cubic HfO2 (111) on a cubic ZnGa2O4 (100) substrate
functional: ML-r²SCAN+rVV10 with HSE06 band edges
VBO (HfO2 relative to ZnGa2O4): 0.80 eV

cubic AgCl (100) on a hexagonal BN (0001) substrate
functional: ML-r²SCAN+rVV10 with HSE06 band edges
VBO (AgCl relative to BN): 0.86 eV

orthorhombic Pb2OClF (111) on a monoclinic Sr2B2O5 (001) substrate
functional: ML-r²SCAN+rVV10 with HSE06 band edges
VBO (Pb2OClF relative to Sr2B2O5): 0.64 eV

rhombohedral LaAlO3 (0001) on a tetragonal ZrO2 (101) substrate
functional: ML-r²SCAN+rVV10 with HSE06 band edges
VBO (LaAlO3 relative to ZrO2): -0.01 eV